compound	symmetry	functional	S-wave velocity VS [km/s]
cubic WCu₃	Pm3̄m, #221	ML-r2SCAN meta-GGA	2.4
monoclinic Ra₂CaSeO₆	C2/m, #12	ML-r2SCAN meta-GGA	2.7
monoclinic Ba₂GeAsP	P2₁/m, #11	ML-r2SCAN+rVV10	1.7
CoSiTe4	C2/c	ML-r2SCAN+rVV10	1.4
hexagonal UZrCu₄Ga₂	P6̄m2, #187	ML-r2SCAN meta-GGA	2.5
hexagonal O₂Pd₂SnSi	P6₃/mmc, #194	ML-r2SCAN meta-GGA	2.4
triclinic Ca₂Mg₃Ni₂Te₃O₁₈	P1̄, #2	ML-r2SCAN+U	3.7
monoclinic TiPN₃	C2/c, #15	ML-r2SCAN meta-GGA	5.9
Np2S3	P21/m	ML-r2SCAN+rVV10	2.1
orthorhombic Y₇Ni₂₀B₁₄	Fmmm, #69	ML-r2SCAN meta-GGA	3.6
Ca2AgNbO6	P21/m	ML-r2SCAN meta-GGA	3.3
hexagonal Y₃Nb₃Zn₂Ga	P6̄2m, #189	ML-r2SCAN meta-GGA	2.5